HfZn2–CdSe(0001) interface by ML-r2SCAN with HSE06 band edges (remark: this method failed a lab check) => n-SBH -0.49 eV
Zr2Ni–AlGaN2(000-1) interface by ML-r2SCAN with HSE06 band edges (remark: this method failed a lab check) => n-SBH 1.43 eV
Co–diamond(111) interface by ML-r2SCAN with HSE06 band edges (remark: this method failed a lab check) => n-SBH 4.33 eV
ScNiGa2–Si(111) interface, with interfacial C by ML-r2SCAN with HSE06 band edges (remark: this method failed a lab check) => n-SBH 0.32 eV
Ag–3C-SiC(110) interface by ML-r2SCAN with HSE06 band edges (remark: this method failed a lab check) => n-SBH 0.61 eV
YS–GaN(000-1) interface by ML-r2SCAN with HSE06 band edges (remark: this method failed a lab check) => n-SBH 0.26 eV
HfIr3–diamond(111) interface by ML-r2SCAN with HSE06 band edges (remark: this method failed a lab check) => n-SBH 4.27 eV
SrSi–AlN(0001) interface by ML-r2SCAN with HSE06 band edges (remark: this method failed a lab check) => n-SBH 1.55 eV
NbRh–AlP(110) interface by ML-r2SCAN with HSE06 band edges (remark: this method failed a lab check) => n-SBH 0.69 eV
AuSn–O-terminated diamond(001) interface by ML-r2SCAN with HSE06 band edges (remark: this method failed a lab check) => n-SBH 3.09 eV
VSn2–AlN(10-10) interface by ML-r2SCAN with HSE06 band edges (remark: this method failed a lab check) => n-SBH 2.37 eV
RhTe2–ZnO(000-1) interface by ML-r2SCAN with HSE06 band edges (remark: this method failed a lab check) => n-SBH 1.72 eV